According to ML-r²SCAN, YIr$_{2}$Ge$_{2}$ (I4/mmm) (remark: without LO-TO splitting) has a top zone-centre optical mode of 287 cm-1.

At the ML-r²SCAN+U level, Sc4Ta5Nb15O56 (P21/m) (remark: without LO-TO splitting) shows a top zone-centre optical mode of 973 cm-1.

According to ML-r²SCAN, H$_{3}$TaO$_{4}$ (C2/c) (remark: without LO-TO splitting) has a top zone-centre optical mode of 3456 cm-1.

According to ML-r²SCAN+rVV10, K2Sn2S3 (C2/c) (remark: without LO-TO splitting) has a top zone-centre optical mode of 329 cm-1.

At the ML-r²SCAN+rVV10 level, Rb$_{2}$Hg$_{3}$Se$_{4}$ (Ibam) (remark: without LO-TO splitting) shows a top zone-centre optical mode of 234 cm-1.

At the ML-r²SCAN level, BeScRhO$_{4}$ (Imma) (remark: without LO-TO splitting) shows a top zone-centre optical mode of 743 cm-1.

At the ML-r²SCAN level, Li$_{2}$BeGeS$_{4}$ (I$\bar{4}$) (remark: without LO-TO splitting) shows a top zone-centre optical mode of 514 cm-1.

At the ML-r²SCAN level, pyrochlore Tm$_{2}$Sn$_{2}$O$_{7}$ (remark: without LO-TO splitting) shows a top zone-centre optical mode of 769 cm-1.